Estimated by a model fitted to DFT

ZrSiO4 (zirconium silicate) (space group I4_1/amd), silver–iodine complex (Ag_Si–I_O) | surrogate HSE06 (remark: shallow levels aren't counted) | transition level above valence band (+3/+2) 0.61 eV
alpha-quartz silica (space group P3_221), hydrogen–sodium complex (H_i–Na_i) | estimated HSE06 (remark: shallow levels aren't counted) | transition level above valence band (+2/0) 3.68 eV
hexagonal La2O3 (space group P-3m1), Be on La's site next to N on O's site | ML-HSE06 (remark: shallow levels aren't counted) | transition level above valence band (-3/-4) 5.27 eV
tungstenite (tungsten disulfide) (space group P6_3/mmc), barium–zinc complex (Ba_W–Zn_W) | ML-HSE06 (remark: shallow levels aren't counted) | transition level above valence band (-1/-2) 0.81 eV
C (space group Fd-3m), Bi on C's site next to Ti on C's site | ML-estimated HSE06 (remark: shallow levels aren't counted) | transition level above valence band (+1/0) 2.76 eV
diamond cubic Si (space group Fd-3m), Bi on Si's site next to Ru on Si's site | ML-predicted HSE06 (remark: shallow levels aren't counted) | transition level above valence band (+2/+1) 0.34 eV
zinc-blende ZnSe (space group F-43m), C on Se's site next to interstitial Cl | ML-predicted HSE06 (remark: shallow levels aren't counted) | transition level above valence band (0/-1) 0.75 eV
w-aluminum nitride, boron at the aluminum position complexed with vanadium in an interstitial position | ML-predicted HSE06 (remark: shallow levels aren't counted) | transition level above valence band (+1/0) 4.32 eV
MgO (space group Fm-3m), Ge on Mg's site next to Sb on Mg's site | estimated HSE06 (remark: shallow levels aren't counted) | transition level above valence band (+5/+3) 2.04 eV
HfZrO4 (HZO) (space group Pc), arsenic–boron complex (As_Hf–B_Hf), modeled as an ordered alloy | ML-estimated HSE06 (remark: shallow levels aren't counted) | transition level above valence band (0/-2) 3.56 eV
zinc-blende InP (space group F-43m), O on P's site next to interstitial C | ML-estimated HSE06 (remark: shallow levels aren't counted) | transition level above valence band (0/-1) 1.18 eV
zinc-blende AlAs (space group F-43m), Ti on Al's site next to interstitial Ni | ML-predicted HSE06 (remark: shallow levels aren't counted) | transition level above valence band (+1/0) 0.96 eV
corundum (alumina), iron–rhenium complex (Fe_Al–Re_Al) | estimated HSE06 (remark: shallow levels aren't counted) | transition level above valence band (+1/0) 3.66 eV
sinoite (disilicon dinitride oxide), strontium at the silicon position complexed with vanadium in an interstitial position | ML-HSE06 (remark: shallow levels aren't counted) | transition level above valence band (-1/-2) 5.99 eV
wurtzite BeO (space group P63mc), Sc on Be's site next to Zr on Be's site | ML-estimated HSE06 (remark: shallow levels aren't counted) | transition level above valence band (+3/+2) 4.91 eV
monoclinic zirconia, lithium–fluorine complex (Li_Zr–F_i) | ML-estimated HSE06 (remark: shallow levels aren't counted) | transition level above valence band (-2/-4) 2.44 eV
bixbyite indium oxide (space group Ia-3), calcium–hafnium complex (Ca_In–Hf_In) | ML-predicted HSE06 (remark: shallow levels aren't counted) | transition level above valence band (+1/0) 0.32 eV
BN (space group F-43m), La on B's site next to S on N's site | estimated HSE06 (remark: shallow levels aren't counted) | transition level above valence band (0/-1) 5.68 eV
zinc blende SiGe, selenium–tin complex (Se_Ge–Sn_Si), modeled as an ordered alloy | ML-estimated HSE06 (remark: shallow levels aren't counted) | transition level above valence band (+2/+1) 0.63 eV
monoclinic hafnium oxide, arsenic–tungsten complex (As_O–W_Hf) | estimated HSE06 (remark: shallow levels aren't counted) | transition level above valence band (+1/0) 3.34 eV
wurtzite GaN (space group P63mc), interstitial Be next to interstitial Li | ML-predicted HSE06 (remark: shallow levels aren't counted) | transition level above valence band (+3/+1) 2.88 eV
InGaZnO4 (IGZO) (space group P2/m), aluminum–iodine complex (Al_In–I_O), modeled as an ordered alloy | ML-estimated HSE06 (remark: shallow levels aren't counted) | transition level above valence band (+2/+1) 0.44 eV
2H-MoS2 (space group P63/mmc), W on Mo's site next to interstitial N | ML-predicted HSE06 (remark: shallow levels aren't counted) | transition level above valence band (0/-1) 0.96 eV
cubic boron arsenide, hafnium–fluorine complex (Hf_B–F_i) | estimated HSE06 (remark: shallow levels aren't counted) | transition level above valence band (+2/0) 0.04 eV
B4 zinc oxide, copper–tellurium complex (Cu_Zn–Te_O) | ML-predicted HSE06 (remark: shallow levels aren't counted) | transition level above valence band (+3/+2) 0.07 eV
zircon-type hafnium silicate, fluorine–strontium complex (F_O–Sr_Hf) | ML-predicted HSE06 (remark: shallow levels aren't counted) | transition level above valence band (+2/+1) 0.05 eV
4H-silicon carbide, boron–potassium complex (B_C–K_Si) | ML-predicted HSE06 (remark: shallow levels aren't counted) | transition level above valence band (-1/-2) 1.69 eV
Cu2O (space group Pn-3m), interstitial H next to interstitial Li | surrogate HSE06 (remark: shallow levels aren't counted) | transition level above valence band (+1/0) 0.63 eV
zinc blende gallium arsenide, boron–manganese complex (B_Ga–Mn_Ga) | surrogate HSE06 (remark: shallow levels aren't counted) | transition level above valence band (0/-1) 0.35 eV
β-gallium oxide, gallium–gallium complex (Ga_i–Ga_i) | surrogate HSE06 (remark: shallow levels aren't counted) | transition level above valence band (+2/0) 4.02 eV
ceria (CeO2) (space group Fm-3m), aluminum–carbon complex (Al_Ce–C_i) | ML-HSE06 (remark: shallow levels aren't counted) | transition level above valence band (+3/+1) 2.37 eV
rutile titanium dioxide (space group P4_2/mnm), germanium–magnesium complex (Ge_Ti–Mg_Ti) | surrogate HSE06 (remark: shallow levels aren't counted) | transition level above valence band (0/-2) 0.5 eV